Learned estimates of DFT results

Cu(111) on NaF(110) (rock salt structure) / ML-r2SCAN+rVV10 with HSE06 band edges / electron barrier: 3.72 eV
Sr8Y3Ta4BiO24 (Cm) / ML-DFT (r2SCAN) / hole mass: 2.84 m_e
cubic Ag3TaS4 (P-43m), Mn-on-Ta substitution (MnTa), growth conditions most conducive to defect formation / ML-r2SCAN+rVV10 with HSE06 band edges (remark: further charges may be stable) / formation energy with Fermi level in mid gap: 1.36 eV
largely disordered MgPt electrode on a-HfO2 / ML-DFT (r2SCAN) (remark: a learned potential made the glass) / unrelaxed work of separation: 3.00 J/m²